Machine-learning estimates (not simulated directly)

We ran ML-hybrid DFT (HSE06) on ZnPtO2 (space group I41/amd) and found that its estimated bandgap energy is 1.6 eV.
We ran ML-DFT (r2SCAN) on Zn in Ag at 800 K and found that its intergranular segregation free energy is -0.1 eV.
We ran ML-DFT (r2SCAN) on ScIn3 in contact with c-BN(110) and found that its specific interface energy γ_i is 3.0 J m-2.
When Pt migration by the interstitial mechanism in ZrPt5Al (space group P4/mmm) (path: the easiest) is calculated with ML-r²SCAN on a learned potential's paths, the diffusion barrier is 0.9 eV.
When amorphous Ta2O5–PbO–ZrO2 (39.9 mol% Ta2O5, 32.2 mol% PbO, 28 mol% ZrO2) is calculated with ML-r²SCAN with HSE06's shift (remark: a learned potential made the glass; this method failed a lab check), the estimated Tauc gap is 4.3 eV.
We ran ML-DFT (r2SCAN) on the (011) surface of ZnAsO3F (space group P21/c) (from the bulk band edges) and found that its ionization energy is 8.7 eV.
We ran ML-DFT (r2SCAN) on NiGe4O5 (space group No. 131) (temperature: 300) and found that its isotopically pure average lattice thermal conductivity at 300 K (r2SCAN, BTE) is 8 W m-1 K-1.
We ran ML-r²SCAN+rVV10 on an Al(100)/SrO2(001) stack (remark: this method failed a lab check) and found that its interface separation energy is 6.6 J m-2.
We ran ML-DFT (r2SCAN) on Sr2SnS4 (space group No. 14) and found that its estimated bandgap energy is 2.4 eV.
When CoPtCuGa (space group No. 216) is calculated with ML-DFT (r2SCAN), the free-carrier plasma frequency is 4.9 eV.
We ran ML-DFT (r2SCAN) on the (130) surface of LiGa6Si (space group No. 26) and found that its ionization energy is 4.4 eV.
We ran ML-DFT (r2SCAN) on Ta2Cu9Ni26 (space group No. 187) and found that its shear modulus G is 83 GPa.
We ran ML-r²SCAN+U on Mg2PbV2O8 (space group No. 64) and found that its hole effective mass is 3 m_0.
When Ba2YGaS5 (space group No. 164) (at 300 K) is calculated with ML-r²SCAN+rVV10, the monoisotopic lattice thermal conductivity is 2.5 W m-1 K-1.
When potassium hexafluorotitanate(IV) (K2TiF6) (space group No. 186) is calculated with ML-hybrid DFT (HSE06), the ε_∞ is 2.1.
We ran ML-r²SCAN with HSE06 band edges on Nd_Li in α-lithia (in the growth that favours it most) (remark: further charges may be stable) and found that its formation energy ΔE_f with the Fermi level at the center of the bandgap is 2.5 eV.
When Ti2WSi2 (space group No. 127) is calculated with ML-DFT (r2SCAN), the ρ(300 K) is 28 μΩ-cm.
We ran ML-DFT (r2SCAN) on La5ZnPb3 (space group P63/mcm) and found that its estimated bandgap energy is 0.0 eV.
We ran ML-r²SCAN and r²SCAN+rVV10 on CaHg3GeBr10 (space group C2221) and found that its static ε_r is 13.
We ran ML-r²SCAN+U on ScGa7Ni8Bi16O48 (space group P1) (remark: without LO-TO splitting) and found that its highest-frequency Γ mode without LO–TO splitting is 670 1/cm.
When ZrO2 with an Os metal gate is calculated with ML-DFT (r2SCAN) (remark: a learned potential made the glass), the work of separation with slabs frozen at the interface geometry is 2.3 J m-2.
We ran ML-DFT (r2SCAN) on Sr2RhPd3Sn4 (space group P-4m2) and found that its free-carrier plasma frequency is 4.5 eV.
When I4/mmm MoSi2(001) on P63mc AlN(0001)A, fit 2 is calculated with ML-r²SCAN+rVV10 with HSE06 band edges (remark: this method failed a lab check), the Schottky barrier Φ_n is 2.4 eV.
When the (001) surface of CrO(SO4) (space group Pnma) is calculated with ML-RPBE, the oxygen adsorption energy calculated with the RPBE functional is 3.0 eV.
When V_S× in Ag7Cd4CrSi4S16 (space group No. 1) (S-rich) is calculated with ML-DFT (r2SCAN), the formation energy is 2.3 eV.
When bilayer TaI2 is calculated with ML-r²SCAN+rVV10 (remark: this method failed a lab check), the separation work is 0.26 J m-2.
When a Sr3Ti2O7(001)/Nb2O5(001) stack is calculated with ML-r²SCAN+rVV10 with HSE06 band edges, the VBM of Sr3Ti2O7 relative to Nb2O5 is 1.2 eV.
When paired Al-on-Si and Si-on-Al antisites in LaAl2Si (space group No. 166) (charge: 0) is calculated with ML-DFT (r2SCAN), the E_f (close antisite pair) is 0.6 eV.
We ran ML-DFT (r2SCAN) on Nb6Al7 (space group No. 166) and found that its estimated bandgap energy is 0.0 eV.
When V6WRu5 (space group No. 65) is calculated with ML-DFT (r2SCAN), the mean linear CTE at 300 K is 7 ppm/°C.
We ran ML-r²SCAN+rVV10 on Ni(001) bonded to α-MoB-type MoB(112) (remark: this method failed a lab check) and found that its work of interfacial separation per unit area is 4.7 J m-2.
We ran ML-r²SCAN+rVV10 on bilayer TiAu2 (remark: this method failed a lab check) and found that its separation work is 0.41 J m-2.